None of the values below was calculated or measured; each is a machine-learned estimate of what the named method would yield. Some random noise has been added.

If ML-HSE06 is used for a complex of Au at a site normally held by Ge and the Cl_i defect at nearest-neighbour separation in Ge, the resulting binding energy (energy released when two neutral defects form a neutral pair) is about 0.54 eV.
The ML-HSE06 number for the binding energy of a pair of adjacent defects in SiGe, ordered as zinc blende (the real alloy is random) comprising a single Mn interstitial and one Ga atom in place of a host Si atom (remark: all defects neutral) is 1.53 eV.
The table lists the ML-HSE06 overall binding energy for the vacancy-centred SSb2V cluster in silicon (remark: all defects neutral) as 6.0 eV.
The entry for the Cl interstitial added to a vacancy with three Be on neighbouring lattice sites in germanium (remark: all defects neutral) records the ML-HSE06 stepwise interstitial binding energy as 4.91 eV.
Within ML-HSE06, the complex binding energy (sum of the two neutral formation energies minus that of the neutral pair) for the nearest-neighbour configuration of Ta at a site normally held by Ge and the Cr interstitial in germanium comes to 2.29 eV.
Within the ML-HSE06 approximation, the total association energy (energy released when the vacancy and all dopants come together, all species neutral) for a vacant site bordered by two In and one N in substitutional positions in silicon takes the value about 5.6 eV.
Entry for interstitial Co in the first coordination shell of one Hf atom in an interstitial position in Si: ML-HSE06 pairing energy (isolated neutral defects minus neutral pair, positive if bound) = 1.4 eV.
Within the ML-HSE06 approximation, the trap binding energy (last interstitial only, all species neutral, positive if trapped) for the Na interstitial bound to a vacancy with three S on neighbouring lattice sites in Ge (Fd-3m) takes the value 2.29 eV.
At the ML-HSE06 level, the total binding energy (fully separated minus clustered, neutral charge states throughout) for the B3SnV complex in germanium is 0.6 eV.
If ML-HSE06 is used for the Ba-on-Si substitution and Cd on the Ge sublattice side by side in SiGe (F-43m), the resulting pair binding energy (neutral charge states, negative if unbound) is about 1.93 eV.
Checked the ML-HSE06 binding energy (drop in energy from two distant neutral defects to one neutral pair) for Re substituting for Si and an interstitial F atom on neighbouring sites in Si (Fd-3m) and got 0.7 eV.
The short answer is that the ML-HSE06 total binding energy (energy released on assembling the neutral cluster from isolated neutral defects) for a vacancy whose nearest neighbours include one P and three In in germanium is about 4.1 eV.
Turning to a single Na interstitial paired with B on a host lattice site at nearest-neighbour distance in germanium, the ML-HSE06 neutral complex binding energy amounts to 1.07 eV.
Note that the ML-HSE06 pair binding energy (energy of the isolated neutral defects minus that of the neutral pair) for the nearest-neighbour pair of Li occupying one Si site and a single Al atom replacing Si in SiGe is 0.3 eV.
The ML-HSE06 incremental binding energy (separate cluster and interstitial minus the combined complex, all neutral) for one H atom in an interstitial position attached to the AlV complex in silicon is 2.3 eV.
According to ML-HSE06, the binding energy (drop in energy from two distant neutral defects to one neutral pair) for a single Cu interstitial as a nearest neighbour of a single Ta interstitial in germanium equals about 0.9 eV.
